Machine-learning estimates, not calculations

α-Al2O3, sodium replacing an aluminum atom next to the aluminum vacancy | estimated HSE06 | binding energy at E_F = the conduction band's bottom: -1.63 eV
monoclinic ZrO2 [P21/c], Te on O's site next to interstitial C | estimated HSE06 | Fermi-level-dependent binding energy at mid-gap: 0.79 eV
4H-SiC [P63mc], nearest-neighbour pair of one Sb atom in place of a host C atom and a single Al atom replacing Si | ML-predicted HSE06 | binding energy of the neutral pair: 3.57 eV
rutile TiO2 [P42/mnm], vacancy of O next to interstitial Li | ML-HSE06 | complex binding energy with E_F at the host's own trapped hole's level: 0.08 eV
wurtzite GaN [P63mc], Mn on the Ga sublattice next to a single P atom replacing N | surrogate HSE06 (remark: shallow levels aren't counted) | +1/0 thermodynamic level below the CBM: 2.17 eV
crystalline InGaZnO4, with Ga and Zn ordered in rows, complex of substitutional Mn on the Ga sublattice and interstitial Na | ML-predicted HSE06 | charge-neutral pair binding energy: 0.11 eV
beta-Ga2O3, complex of Na substituting for Ga and a Re_Ga substitution | ML-HSE06 (remark: shallow levels aren't counted) | transition level above valence band (+1/0): 2.22 eV
diamond cubic Si, Fe at an interstitial site next to Zn on the Si sublattice | estimated HSE06 (remark: shallow levels aren't counted) | ε(+1/0) above the valence band maximum: 0.15 eV
HfZrO4 [Pc], Hf_O-K_i pair, an ordered alloy | ML-estimated HSE06 (remark: shallow levels aren't counted) | E_C − ε(+7/+5): 3.31 eV
MgO [Fm-3m], complex formed by a Be-for-Mg substitution and vanadium in an interstitial position | ML-predicted DFT-HSE06 | association energy for (Be_Mg-vanadium_i) (q = +2) formed from Be_Mg (q = 0) + vanadium_i (q = +2) (energy released on pairing): 1.02 eV
alpha-quartz SiO2 [P3221], nearest-neighbor pair of interstitial Li and an As_Si substitution | estimated HSE06 | binding energy with the Fermi level at the conduction band's bottom: 0.74 eV
zinc-blende ZnTe, Fe_Zn-Fe_Zn pair | ML-estimated HSE06 (remark: shallow levels aren't counted) | transition level for +1/0 relative to the VBM: 0.13 eV
monoclinic HfO2, Te_O-K_i pair | surrogate HSE06 (remark: shallow levels aren't counted) | transition level above valence band (+3/+1): 1.83 eV
h-BN [P63/mmc], Al on B's site next to I on N's site | ML-HSE06 (remark: shallow levels aren't counted) | 0/-1 level relative to the VBM: 4.6 eV
zinc-blende GaAs, C atom at an interstitial site beside a B_Ga substitution | surrogate HSE06 (remark: shallow levels aren't counted) | 0/-1 thermodynamic level (from VBM): 1.1 eV
rutile SnO2, F_O-W_Sn pair | ML-predicted HSE06 (remark: shallow levels aren't counted) | +2/+1 transition level relative to the CBM (downward): 0.6 eV
w-AlN, Re_Al-V_Al complex | ML-HSE06 | binding energy (positive if they attract) (between neutral defects): 3.93 eV
bulk 2H-WS2, Be on W's site next to Sr on W's site | ML-estimated HSE06 (remark: shallow levels aren't counted) | 0/-1 thermodynamic level (from VBM): 0.52 eV
bixbyite Sc2O3, substitutional Br on the O site adjacent to a vacant O site | ML-predicted HSE06 (remark: shallow levels aren't counted) | distance of the +3/+2 level below the conduction band: 2.28 eV
zinc-blende CdTe, As occupying one Te site adjacent to the Mg-on-Cd substitution | ML-estimated HSE06 | pair binding energy at total charge +1: 0.27 eV
ZnS, Sn(Zn) diffusing via V(Zn), q = 0, zinc-blende | ML-estimated r2SCAN | diffusion barrier: 1.79 eV
zinc-blende InP [F-43m], one As atom in place of a host In atom and substitutional Hf on the In site on neighbouring sites | estimated HSE06 | binding energy (positive if they attract) (between neutral defects): 0.23 eV
rutile GeO2 [P42/mnm], first-neighbour pair formed by La occupying one Ge site and Cr at an interstitial site | ML-estimated HSE06 (remark: shallow levels aren't counted) | transition level above valence band (0/-1): 3.71 eV
zinc-blende GaSb [F-43m], substitutional Te on the Sb site paired with the C-on-Ga substitution at nearest-neighbour distance | ML-predicted HSE06 (remark: shallow levels aren't counted) | +2/0 charge-state transition energy above the VBM: 0.12 eV